Crystal, Space group, Method, Highest plasma frequency ωp in any direction [eV]
Y6BiP3S2, C2/m, ML-DFT (r2SCAN), 4.05